Output of a DFT surrogate (not first-principles results)

Calculations on CdMgTe (Cd fraction 0.25)/CdTe (substrate: InSb(110)) with ML-HSE06 + SOC (remark: this method failed a lab check) yield an electron barrier from the first layer into the second of -0.6 eV. Calculations on In$_{0.0625}$Al$_{0.9375}$As$_{0.625}$Sb$_{0.375}$/In$_{0.75}$Al$_{0.25}$As$_{0.5625}$Sb$_{0.4375}$ (substrate: GaAs$_{0.8125}$Sb$_{0.1875}$(110)) with ML-HSE06 + SOC (remark: this method failed a lab check) yield an electron barrier from the first layer into the second of -0.3 eV. Calculations on AlGaAs (Al fraction 0.9375)/GaAsP (P fraction 0.1875) (substrate: GaAs(001)) with ML-HSE06 + SOC (remark: this method failed a lab check) yield an electron barrier from the first layer into the second of 0.0 eV. With ML-HSE06 + SOC, we obtain for Zn$_{0.4375}$Mg$_{0.5625}$Se$_{0.3125}$Te$_{0.6875}$/CdSeTe (Te fraction 0.0625) (substrate: InAs$_{0.1875}$P$_{0.5}$Sb$_{0.3125}$(001)) (remark: this method failed a lab check) an electron barrier from the first layer into the second of -1.2 eV. With ML-HSE06 + SOC, we obtain for AlGaAs (Al fraction 0.875)/In$_{0.1875}$Al$_{0.8125}$As$_{0.0625}$P$_{0.9375}$ (substrate: GaAs(110)) (remark: this method failed a lab check) an electron barrier from the first layer into the second of -0.2 eV. With ML-HSE06 + SOC, we obtain for Hg0.6875Zn0.3125Se0.125Te0.875/Hg0.4375Mg0.5625Te on CdTe(001) (remark: this method failed a lab check) an electron barrier from the first layer into the second of 0.8 eV. Calculations on GaP/In$_{0.25}$Al$_{0.625}$Ga$_{0.125}$P (substrate: GaAs(110)) with ML-HSE06 + SOC (remark: this method failed a lab check) yield an electron barrier from the first layer into the second of 0.0 eV. With ML-HSE06 + SOC, we obtain for Ge/Si$_{0.71875}$Ge$_{0.25}$Sn$_{0.03125}$ (substrate: Si$_{0.75}$Ge$_{0.25}$(001)) (remark: this method failed a lab check) an electron barrier from the first layer into the second of -0.3 eV. Calculations on InAlP (In fraction 0.9375)/InGaP (In fraction 0.1875) (substrate: InP(001)) with ML-HSE06 + SOC (remark: this method failed a lab check) yield an electron barrier from the first layer into the second of 0.1 eV. With ML-HSE06 + SOC, we obtain for AlAsSb (Sb fraction 0.5)/HgMgSe (Hg fraction 0.25) (substrate: InP(001)) (remark: this method failed a lab check) an electron barrier from the first layer into the second of -0.7 eV. With ML-HSE06 + SOC, we obtain for AlGaSb (Al fraction 0.625)/CdSe (substrate: GaSb(001)) (remark: this method failed a lab check) an electron barrier from the first layer into the second of -1.2 eV. With ML-HSE06 + SOC, we obtain for InAsSb (Sb fraction 0.1875)/In$_{0.4375}$Al$_{0.5625}$As$_{0.75}$Sb$_{0.25}$ (substrate: InAs$_{0.25}$P$_{0.75}$(001)) (remark: this method failed a lab check) an electron barrier from the first layer into the second of 0.8 eV. With ML-HSE06 + SOC, we obtain for In0.125Ga0.875As/GaP on In0.3125Al0.6875P(001) (remark: this method failed a lab check) an electron barrier from the first layer into the second of 0.2 eV. With ML-HSE06 + SOC, we obtain for GaAsSb (Sb fraction 0.3125)/InAlAs (In fraction 0.5) (substrate: GaAs(001)) (remark: this method failed a lab check) an electron barrier from the first layer into the second of 0.0 eV. Calculations on InGaP (In fraction 0.9375)/InGaAs (In fraction 0.9375) (substrate: GaSb(001)) with ML-HSE06 + SOC (remark: this method failed a lab check) yield an electron barrier from the first layer into the second of -0.5 eV. With ML-HSE06 + SOC, we obtain for In$_{0.3125}$Al$_{0.4375}$Ga$_{0.25}$As$_{0.8125}$Sb$_{0.1875}$/Al$_{0.75}$Ga$_{0.25}$As$_{0.5625}$Sb$_{0.4375}$ (substrate: AlAs(001)) (remark: this method failed a lab check) an electron barrier from the first layer into the second of 0.1 eV. With ML-HSE06 + SOC, we obtain for GaSb/In$_{0.1875}$Ga$_{0.8125}$As$_{0.1875}$Sb$_{0.8125}$ (substrate: InP(001)) (remark: this method failed a lab check) an electron barrier from the first layer into the second of -0.3 eV. With ML-HSE06 + SOC, we obtain for SiGe (Ge fraction 0.46875)/CdSe (substrate: ZnSe(001)) (remark: this method failed a lab check) an electron barrier from the first layer into the second of -0.4 eV. Calculations on ZnTe/InGaP (In fraction 0.5625) (substrate: GaAs(001)) with ML-HSE06 + SOC (remark: this method failed a lab check) yield an electron barrier from the first layer into the second of -0.6 eV. Calculations on Zn$_{0.0625}$Cd$_{0.75}$Mg$_{0.1875}$S/Zn$_{0.4375}$Mg$_{0.5625}$S$_{0.6875}$Te$_{0.3125}$ (substrate: GaAs(001)) with ML-HSE06 + SOC (remark: this method failed a lab check) yield an electron barrier from the first layer into the second of 0.9 eV. Calculations on AlGaAs (Al fraction 0.4375)/InGaAs (In fraction 0.125) (substrate: In$_{0.625}$Al$_{0.375}$As(001)) with ML-HSE06 + SOC (remark: this method failed a lab check) yield an electron barrier from the first layer into the second of -0.5 eV. With ML-HSE06 + SOC, we obtain for In$_{0.8125}$Al$_{0.1875}$As$_{0.4375}$P$_{0.5625}$/In$_{0.4375}$Al$_{0.5}$Ga$_{0.0625}$Sb (substrate: MgSe$_{0.375}$Te$_{0.625}$(001)) (remark: this method failed a lab check) an electron barrier from the first layer into the second of 0.9 eV. With ML-HSE06 + SOC, we obtain for InGaSb (In fraction 0.125)/InAlAs (In fraction 0.5) (substrate: InP(110)) (remark: this method failed a lab check) an electron barrier from the first layer into the second of -0.1 eV. With ML-HSE06 + SOC, we obtain for InP/Al$_{0.8125}$Ga$_{0.1875}$As$_{0.3125}$P$_{0.6875}$ (substrate: GaAs(001)) (remark: this method failed a lab check) an electron barrier from the first layer into the second of 0.1 eV. With ML-HSE06 + SOC, we obtain for Si0.125Ge0.875/Ge on Si0.75Ge0.25(001) (remark: this method failed a lab check) an electron barrier from the first layer into the second of 0.1 eV. Calculations on In$_{0.3125}$Ga$_{0.6875}$As$_{0.75}$Sb$_{0.25}$/AlAsSb (Sb fraction 0.5625) (substrate: GaAs(001)) with ML-HSE06 + SOC (remark: this method failed a lab check) yield an electron barrier from the first layer into the second of 0.2 eV. With ML-HSE06 + SOC, we obtain for ZnSeTe (Te fraction 0.0625)/GaAs (substrate: GaAs(001)) (remark: this method failed a lab check) an electron barrier from the first layer into the second of -0.1 eV. With ML-HSE06 + SOC, we obtain for Al0.5Ga0.5Sb/CdS0.375Se0.625 on GaAs(001) (remark: this method failed a lab check) an electron barrier from the first layer into the second of -0.7 eV. With ML-HSE06 + SOC, we obtain for GaAs$_{0.0625}$P$_{0.8125}$Sb$_{0.125}$/GaSb (substrate: GaP(001)) (remark: this method failed a lab check) an electron barrier from the first layer into the second of -0.3 eV. Calculations on InGaAs (In fraction 0.25)/InGaSb (In fraction 0.5) (substrate: In$_{0.75}$Al$_{0.25}$As(001)) with ML-HSE06 + SOC (remark: this method failed a lab check) yield an electron barrier from the first layer into the second of 0.7 eV. With ML-HSE06 + SOC, we obtain for InP/InAlAs (In fraction 0.3125) (substrate: In$_{0.625}$Al$_{0.375}$As(001)) (remark: this method failed a lab check) an electron barrier from the first layer into the second of 0.5 eV. Calculations on In$_{0.0625}$Al$_{0.25}$Ga$_{0.6875}$N/AlGaN (Al fraction 0.75) (substrate: GaN(10$\bar{1}$0)) with ML-HSE06 + SOC (remark: this method failed a lab check) yield an electron barrier from the first layer into the second of 0.7 eV.